Machine-learning estimates, not calculations

BAs (F-43m), vanadium migration by the interstitial mechanism, zinc-blende, charge +1
functional: surrogate r²SCAN
migration barrier: 2.46 eV

HfO2 (Pca21), nearest-neighbor pair of Ta replacing a Hf atom and substitutional Ca on the Hf sublattice
functional: estimated HSE06
stabilization energy of the pair in Ca_Hf(-2) + Ta_Hf(+1) → Ca_Hf–Ta_Hf(-1): 0.51 eV

zinc-blende GaSb, Si on Sb's site next to Sr on Ga's site
functional: surrogate HSE06
energy lowering upon pairing, Si_Sb(-1) + Sr_Ga(-1) → Si_Sb–Sr_Ga(-2): -0.1 eV

β-Si3N4, C atom occupying a Si site paired with Sc in place of one Si atom
functional: ML-predicted HSE06
fixed-charge binding energy (q = -1): 0.57 eV

Al2O3 (R-3c), Sr on Al moving with a neighbouring V_Al with charge -4, corundum
functional: ML-r2SCAN
migration energy: 2.85 eV

ZrO2, Fe_Zr bound to a nearest-neighbour Zr vacancy, q = 0, monoclinic
functional: ML-estimated r2SCAN
migration energy: 3.05 eV

diamond cubic Si (Fd-3m), Sn on Si's site next to interstitial vanadium (V, which isn't a vacancy)
functional: ML-HSE
complex binding energy for neutral defects (energy released on pairing): 0.12 eV

wurtzite GaN (P63mc), Be on Ga's site next to interstitial Cu
functional: ML-estimated HSE06
energy lowering upon pairing, Be_Ga(-1) + Cu_i(+1) → Be_Ga–Cu_i(0): 1.38 eV

zinc-blende ZnTe, Be interstitial [0]
functional: ML-estimated HSE06
activation energy for migration: 0.6 eV

rutile GeO2, Fe at an interstitial site immediately neighbouring a single C atom replacing O
functional: ML-estimated HSE06
remark: shallow levels aren't counted
transition level for +1/0 relative to the VBM: 2.21 eV

germanium, first-neighbour pair formed by substitutional Ag on the Ge site and substitutional Al on the Ge site
functional: ML-estimated HSE06
binding energy for Ag_Ge(0) + Al_Ge(-1) + h⁺ → Ag_Ge–Al_Ge(0): 0.6 eV

Ga2O3, Na_Ga + V_Ga complex in the -5 charge state, β-phase
functional: ML-estimated HSE06
migration barrier: 1.96 eV

rutile SnO2, Nb_int carrying total charge +5
functional: surrogate HSE06
energy barrier for diffusion (excluding formation): 1.15 eV

bulk 2H-MoS2, F atom occupying a S site beside Ba replacing a Mo atom
functional: ML-estimated HSE06
reaction energy gain for Ba_Mo(0) + F_S(+1) → Ba_Mo–F_S(+1): 1.8 eV

zinc-blende CdTe (F-43m), Cl at a site normally held by Te adjacent to the P_Te substitutional defect
functional: estimated HSE06
binding energy associated with Cl_Te(+1) + P_Te(-1) → Cl_Te–P_Te(0): 0.37 eV

wurtzite AlN (P63mc), Fe atom occupying an Al site paired with Ga substituting for Al
functional: surrogate HSE06
binding energy (positive if they attract) (between neutral defects): -0.02 eV

orthorhombic Si2N2O, interstitial Sc carrying total charge +3
functional: surrogate HSE06
migration enthalpy: 0.94 eV

HfZrO4 (Pc), first-neighbour pair formed by La at a site normally held by Hf and the Ga-on-Hf substitution, an ordered alloy
functional: estimated HSE06
binding energy of the pair in charge state +2: 1.06 eV

3C-SiC, complex of F substituting for Si and substitutional P on the Si sublattice
functional: surrogate HSE06
remark: shallow levels aren't counted
0/-1 level relative to the VBM: 2.2 eV

ZnS, interstitial F in charge state -1, zinc-blende
functional: ML-HSE06
hopping barrier for long-range diffusion: 1.13 eV

wurtzite ZnO (P63mc), complex of arsenic replacing an oxygen atom and boron at a zinc site
functional: surrogate HSE06
binding energy (positive if they attract) (Fermi level at the valence band's top): 0.63 eV

zinc-blende GaAs (F-43m), Li at an interstitial site as a nearest neighbour of an empty As lattice site
functional: ML-predicted HSE06
stabilization energy of the pair in v_As(-1) + Li_i(+1) → v_As–Li_i(0): 0.77 eV

antiferrodistortive SrTiO3, Ga replacing a Sr atom next to Sn replacing a Sr atom
functional: ML-estimated HSE06
remark: shallow levels aren't counted
energy of the +3/+1 transition below the conduction band bottom: 0.79 eV

Y2O3 (Ia-3), Y-site Ni with an adjacent Y vacancy with charge -2, bixbyite
functional: ML-HSE06
migration barrier: 2.41 eV

ZrSiO4 (I41/amd), complex of Mo substituting for Zr and a N_i interstitial
functional: surrogate HSE06
binding energy of the pair in charge state -3: 0.09 eV

zinc-blende InP, C on P's site next to Nb on In's site
functional: surrogate HSE06
pair binding energy (C_P(-1) + Nb_In(+1) → C_P–Nb_In(0)): 0.46 eV

InGaZnO4 (P2/m), single Ga atom replacing O immediately neighbouring a vacancy on the Ga sublattice, an ordered alloy
functional: estimated HSE06
binding energy (positive if they attract) (Ga_O(+3) + v_Ga(-3) → Ga_O–v_Ga(0)): 5.7 eV

anatase TiO2, first-neighbour pair formed by the Cu interstitial and a vacancy on the Ti sublattice
functional: surrogate HSE06
remark: shallow levels aren't counted
+2/+1 ionization level above the VBM: 1.45 eV

h-BN (P63/mmc), first-neighbour pair formed by F at a site normally held by N and S occupying one N site
functional: estimated HSE06
pair binding energy (F_N(+2) + S_N(+1) → F_N–S_N(+3)): -1.71 eV

zinc-blende GaP, complex of iron replacing a gallium atom and a sulfur atom occupying a phosphorus site
functional: ML-HSE06
binding energy for E_F pinned at mid-gap: 0.78 eV

fluorite CaF2, Si_Ca-V_Ca complex
functional: ML-predicted HSE06
charge-conserving binding energy for Si_Ca(-2) + v_Ca(-2) → Si_Ca–v_Ca(-4): -0.91 eV

quartz (SiO2) (P3221), Mg on Si's site next to interstitial Si
functional: ML-predicted HSE06
fixed-charge binding energy (q = +1): 5.35 eV